ML estimates for real and hypothetical materials:

We ran ML-DFT (PBEsol) on CoCrSi2 (P-31m, no. 162) and found that its electrical resistivity at 300 K is 35.7 uOhm cm. When Y6SF (P-31c, no. 163) is calculated with ML-DFT (r2SCAN), the electrical resistivity at 300 K is 193 uOhm cm. When Pd4Ni4In2ZrLa (I4/mmm, no. 139) is calculated with ML-DFT (r2SCAN), the electrical resistivity at 300 K is 21.2 uOhm cm. When Pd12VSb3 (P4/mmm, no. 123) is calculated with ML-DFT (r2SCAN), the electrical resistivity at 300 K is 56 uOhm cm. When Co3Sc2Cr2As2O5 (I4/mmm) is calculated with ML-DFT (PBEsol), the electrical resistivity at 300 K is 42.6 uOhm cm. We ran ML-DFT (r2SCAN) on In5La6Ge (Cmmm, no. 65) and found that its electrical resistivity at 300 K is 90 uOhm cm. When Sc2Rh3Au3 (Pmmm) is calculated with ML-DFT (r2SCAN), the electrical resistivity at 300 K is 16.7 uOhm cm. We ran ML-DFT (r2SCAN) on TcZrC2 (R-3m, no. 166) and found that its electrical resistivity at 300 K is 72 uOhm cm. We ran ML-DFT (PBEsol) on ZnFe8 (I4/mmm, no. 139) and found that its electrical resistivity at 300 K is 15.3 uOhm cm. When SrAg6Sb3Rh2Au12 (I4/mmm, no. 139) is calculated with ML-DFT (r2SCAN), the electrical resistivity at 300 K is 24.6 uOhm cm. When MnW2 (I4/mmm, no. 139) is calculated with ML-DFT (r2SCAN), the electrical resistivity at 300 K is 19.8 uOhm cm. When ZnRh3Ti2 (P4/mmm, no. 123) is calculated with ML-DFT (r2SCAN), the electrical resistivity at 300 K is 33.7 uOhm cm. We ran ML-DFT (r2SCAN) on Ni5Si2 (C2/c) and found that its electrical resistivity at 300 K is 27.1 uOhm cm. We ran ML-DFT (r2SCAN) on Pd5Sn5Ce3La2 (Pnma, no. 62) and found that its electrical resistivity at 300 K is 143 uOhm cm. We ran ML-DFT (r2SCAN) on Sr10MgCo2Si4Ir2 (P-4m2, no. 115) and found that its electrical resistivity at 300 K is 76 uOhm cm. We ran ML-DFT (r2SCAN) on Ni6CoMn (P4/mmm, no. 123) and found that its electrical resistivity at 300 K is 3.63 uOhm cm. We ran ML-DFT (r2SCAN) on V3PtB5 (Cmcm) and found that its electrical resistivity at 300 K is 30.1 uOhm cm. When Au3CuHf4 (Pmm2, no. 25) is calculated with ML-DFT (r2SCAN), the electrical resistivity at 300 K is 51 uOhm cm. When In3Sc5Sr (F222, no. 22) is calculated with ML-DFT (r2SCAN), the electrical resistivity at 300 K is 115 uOhm cm. When Y2MnBBi (P-1, no. 2) is calculated with ML-PBEsol+SOC, the electrical resistivity at 300 K is 136 uOhm cm. When Ti3Hf24As11C16N (P4/mmm, no. 123) is calculated with ML-DFT (r2SCAN), the electrical resistivity at 300 K is 30.9 uOhm cm. We ran ML-DFT (r2SCAN) on Pb6Ag6Zr3Ba2 (P2/m, no. 10) and found that its electrical resistivity at 300 K is 82 uOhm cm. When VHfS (Cmcm, no. 63) is calculated with ML-DFT (r2SCAN), the electrical resistivity at 300 K is 38.1 uOhm cm. When Fe6Ta4YC6 (R-3, no. 148) is calculated with ML-DFT (r2SCAN), the electrical resistivity at 300 K is 107 uOhm cm.